## C<sub>12</sub>H<sub>40</sub>As<sub>2</sub>Mn<sub>3</sub>N<sub>8</sub>O<sub>8</sub> in P-1, no. 2
ML-r2SCAN+rVV10 shifted to the HSE06 gap results
efficiency of an ideal solar cell 0.5 μm thick by direct absorption: 0.0 %

## K2Rb4Ag3As3 in P21/c
ML-r2SCAN shifted to the HSE06 gap results
efficiency of an ideal solar cell 0.5 μm thick by direct absorption: 20.1 %

## La<sub>8</sub>Cu<sub>7</sub>O<sub>19</sub> in P6<sub>3</sub>/m, no. 176
ML-r2SCAN shifted to the HSE06 gap results
efficiency of an ideal solar cell 0.5 μm thick by direct absorption: 5.7 %

## ZrPdN4 in P2/c
ML-r2SCAN+U shifted to the HSE06 gap results
efficiency of an ideal solar cell 0.5 μm thick by direct absorption: 19.3 %

## Ca4V3O7 in R-3m
ML-r2SCAN+U shifted to the HSE06 gap results
efficiency of an ideal solar cell 0.5 μm thick by direct absorption: 1.2 %

## Ra2TmNbO6 in Imm2
ML-r2SCAN shifted to the HSE06 gap results
efficiency of an ideal solar cell 0.5 μm thick by direct absorption: 0.0 %

## Na<sub>4</sub>Ba<sub>3</sub>SrTi<sub>4</sub>Ta<sub>4</sub>O<sub>24</sub> in Cm, no. 8
ML-r2SCAN+rVV10 shifted to the HSE06 gap results
efficiency of an ideal solar cell 0.5 μm thick by direct absorption: 0.2 %

## Tl<sub>2</sub>CrF<sub>5</sub> in C2/c, no. 15
ML-r2SCAN+U shifted to the HSE06 gap results
efficiency of an ideal solar cell 0.5 μm thick by direct absorption: 0.0 %

## TeS2O6 in R3
ML-r2SCAN+rVV10 shifted to the HSE06 gap results
efficiency of an ideal solar cell 0.5 μm thick by direct absorption: 1.4 %

## Ra5Y8Mn4O21 in I4/m
ML-r2SCAN+U shifted to the HSE06 gap results
efficiency of an ideal solar cell 0.5 μm thick by direct absorption: 0.4 %

## SrCd<sub>2</sub>Cl<sub>6</sub> in C2/m, no. 12
ML-r2SCAN+rVV10 shifted to the HSE06 gap results
efficiency of an ideal solar cell 0.5 μm thick by direct absorption: 0.1 %

## Pb14H13AuN2O10 in P-1, triclinic
ML-r2SCAN+rVV10 shifted to the HSE06 gap results
efficiency of an ideal solar cell 0.5 μm thick by direct absorption: 8.3 %

## VNICl<sub>3</sub> in P-1, no. 2
ML-r2SCAN+U+rVV10 shifted to the HSE06 gap results
efficiency of an ideal solar cell 0.5 μm thick by direct absorption: 16.9 %

## Nb(VO)<sub>2</sub>(PO<sub>4</sub>)<sub>2</sub> in P2<sub>1</sub>/c, no. 14
ML-r2SCAN+U shifted to the HSE06 gap results
efficiency of an ideal solar cell 0.5 μm thick by direct absorption: 20.4 %

## P<sub>10</sub>H<sub>4</sub>Cl<sub>2</sub>N<sub>4</sub>O<sub>4</sub> in P2<sub>1</sub>/c, no. 14
ML-r2SCAN+rVV10 shifted to the HSE06 gap results
efficiency of an ideal solar cell 0.5 μm thick by direct absorption: 0.5 %

## BiNaSe<sub>4</sub> in I4<sub>1</sub>/a, no. 88
ML-r2SCAN+U shifted to the HSE06 gap results
efficiency of an ideal solar cell 0.5 μm thick by direct absorption: 23.0 %

## TmAl<sub>6</sub>BiTeO<sub>15</sub> in I4mm, no. 107
ML-r2SCAN shifted to the HSE06 gap results
efficiency of an ideal solar cell 0.5 μm thick by direct absorption: 0.0 %

## Bi<sub>2</sub>TeSe<sub>5</sub> in Cmcm, no. 63
ML-r2SCAN+rVV10 shifted to the HSE06 gap results
efficiency of an ideal solar cell 0.5 μm thick by direct absorption: 10.5 %

## La3CoSiS7 in P63
ML-r2SCAN shifted to the HSE06 gap results
efficiency of an ideal solar cell 0.5 μm thick by direct absorption: 11.4 %

## Ti3Au4Si4 in I-42m
ML-r2SCAN shifted to the HSE06 gap results
efficiency of an ideal solar cell 0.5 μm thick by direct absorption: 18.1 %

## CsSbCdTe<sub>3</sub> in P2, no. 3
ML-r2SCAN shifted to the HSE06 gap with spin–orbit coupling results
efficiency of an ideal solar cell 0.5 μm thick by direct absorption: 25.0 %

## Fr<sub>2</sub>CaPaTe<sub>4</sub> in P2/m, no. 10
ML-r2SCAN+rVV10 shifted to the HSE06 gap results
efficiency of an ideal solar cell 0.5 μm thick by direct absorption: 9.4 %

## C3H4BrCdN3S in P21/c, monoclinic
ML-r2SCAN+rVV10 shifted to the HSE06 gap results
efficiency of an ideal solar cell 0.5 μm thick by direct absorption: 0.0 %

## IrInF6 in P-1
ML-r2SCAN shifted to the HSE06 gap results
efficiency of an ideal solar cell 0.5 μm thick by direct absorption: 0.6 %